However they are worded, all statements below give machine-learned estimates of the named method's results, not calculations or measurements. Some random noise has been added.

ML-r2SCAN+rVV10 | the cobalt aluminide (110)/baddeleyite-structured zirconia(-111) junction incorporating fluorine at an areal density of 13.5 nm^-2 (remark: this method failed a lab check: a work of adhesion's change between two substrates) | work of adhesion (energy per area to part the interface into relaxed surfaces, leaving the impurity where the energy is lower) | 0.9 J m-2
Within ML-r2SCAN+rVV10, the relaxed work of separation for the copper(111)/palladium silicide (10-11) boundary decorated with 5.9 atoms/nm² of sulfur (remark: this method has passed no lab check, and failed one on pairs that react) comes to 1.66 J m-2.
For interstitial Ag next to interstitial Co in diamond cubic Si (Fd-3m), ML-HSE06 gives the binding energy (positive if they attract) (between neutral defects) as 0.77 eV.
If you need the binding energy (neutral pair relative to its separate neutral parts, positive if bound) for an extra zirconium atom on the monolayer paired with an added nickel atom on top of the layer at nearest-neighbour distance in monolayer tungsten disulfide, ML-HSE06 gives 2.6 eV.
Question: For an extra cobalt atom between lattice sites trapped by the InV cluster in diamond-cubic Ge (Fd-3m) (remark: all defects neutral), what is the interstitial trapping energy in ML-HSE06? Answer: about 2.8 eV.
For reference, the ML-r2SCAN+rVV10 film-substrate work of separation (including relaxation, with the impurity remaining on the surface where it is more stable) for platinum(001) on O-terminated PdCoO2(0001) with a sheet density of 6.1e14 oxygen atoms per cm² between them (remark: this method has passed no lab check, and failed one on pairs that react) is 1.0 J m-2.
ML-HSE06 predicts the binding energy of the complex (neutral defects, positive means attraction) for interstitial Ru next to interstitial vanadium in diamond cubic Si (Fd-3m) to be 1.1 eV.
The ML-HSE06 functional places the binding energy (positive if they attract) (between neutral defects) for the Hf–Sb complex (HfGe–SbGe) in α-quartz GeO2 at about 0.7 eV.
ML-r2SCAN predicts the bulk-to-interface transfer energy (dopant energy at the best interface site minus that in the semiconductor) for interstitial sulfur in the interfacial region of diplatinum silicide/SiGe(110) (remark: an idealized interface) to be about -1.45 eV.
Within the ML-r2SCAN approximation, the segregation energy per dopant atom for one chromium atom in an interstitial position at the interface of germanium(100) with an overlayer of tungsten (remark: an idealized interface) takes the value -2.7 eV.
For the E_bind for neutral pair from neutral constituents (positive = bound) of Ca on Ti's site next to Te on O's site in tetragonal SrTiO3 (I4/mcm), ML-HSE06 yields about 0.20 eV.
[ML-r2SCAN] The interface segregation energy for the hafnium interstitial at the boundary between silicon(111) and a film of Ta2Ni (remark: an idealized interface) is about -3.2 eV.
The ML-HSE06 data give the pair binding energy (neutral charge states, negative if unbound) for monolayer molybdenum diselenide in which the Mo monovacancy has captured the boron adatom as 3.9 eV.
The ML-r2SCAN+rVV10 data give the interfacial work of separation for tin(100) deposited over 1.29 ML of nitrogen on Co-terminated cobalt monosilicide (111) (remark: this method has passed no lab check, and failed one on pairs that react) as 1.4 J m-2.
In the ML-HSE06 description of the lithium–oxygen complex (Li_Si–O_Ge) in zinc-blende Si0.5Ge0.5 (long-range-ordered alloy), the E_bind for neutral pair from neutral constituents (positive = bound) is 2.7 eV.
Modelling molybdenum(110) on Ti-terminated lead titanate (100) with sulfur at an areal density of 12.2 nm^-2 trapped beneath the film (remark: this method failed a lab check: a work of adhesion's change between two substrates) with ML-r2SCAN+rVV10, one finds that the relaxed separation energy per unit area is 0.4 J m-2.
Note on the C_Si substitutional defect at the plane of contact between Pd5In3 (relaxed from COD 1539292) and silicon(111) (remark: an idealized interface): segregation energy (best interface site versus semiconductor bulk, negative values favour pile-up) with ML-r2SCAN is about -0.79 eV.
